Surrogate-model predictions

Compound & Symmetry & Case & Functional & Result \\
\hline
α-quartz SiO2 & - & F interstitial beside an O vacancy & surrogate HSE06 & binding energy (Fermi level at the valence band's top) 1.86 eV \\
silicon & - & Sb_Si-Se_Si pair & ML-estimated HSE06 & charge-neutral pair binding energy 0.78 eV \\
bulk 2H-MoS2 & - & selenium at a sulfur site paired with tin substituting for molybdenum & ML-predicted HSE06 & pair binding energy at total charge -1 -0.03 eV \\
wurtzite AlN & P63mc & one Cd atom in place of a host Al atom immediately neighbouring a single B atom replacing Al & ML-estimated HSE06 & binding energy (positive if they attract) (B_Al(0) + Cd_Al(0) → B_Al–Cd_Al(0)) 0.63 eV \\
β-Ga2O3 & - & complex of Ca in place of one Ga atom and Mg on the Ga site & surrogate HSE06 & binding energy (positive if they attract) (Ca_Ga(-1) + Mg_Ga(-1) → Ca_Ga–Mg_Ga(-2)) -0.47 eV \\
wurtzite GaN & P63mc & O_N-C_i pair & ML-predicted HSE06 & complex binding energy, O_N(+1) + C_i(+1) → O_N–C_i(+2) -0.58 eV \\
polar orthorhombic HfO2 & - & Sr in place of one Hf atom beside a Lu_Hf substitution & ML-predicted HSE06 & binding energy (positive if they attract) (Lu_Hf(-1) + Sr_Hf(+1) → Lu_Hf–Sr_Hf(0)) 0.4 eV \\
m-ZrO2 & - & complex of copper in place of one zirconium atom and titanium on the zirconium site & ML-estimated HSE06 & energy gain upon Cu_Zr(0) + Ti_Zr(0) → Cu_Zr–Ti_Zr(0) 0.33 eV \\
zircon, ZrSiO4 & - & S on O's site next to interstitial Fe & surrogate HSE06 & binding energy (positive if they attract) (S_O(0) + Fe_i(+1) → S_O–Fe_i(+1)) 0.28 eV \\
diamond-cubic Ge & Fd-3m & substitutional W on the Ge site and Zn occupying one Ge site on neighbouring sites & ML-predicted HSE06 & charge-neutral pair binding energy 2.44 eV \\
4H-SiC & - & nearest-neighbor pair of Ru on the C site and a Mg atom occupying a Si site & surrogate HSE06 & reaction energy gain for Mg_Si(-2) + Ru_C(+1) → Mg_Si–Ru_C(-1) 2.12 eV \\
alpha-Al2O3 & R-3c & nearest-neighbour pair of a single C atom replacing O and Sn at a site normally held by Al & surrogate HSE06 & binding energy associated with C_O(-2) + Sn_Al(-1) → C_O–Sn_Al(-3) 0.07 eV \\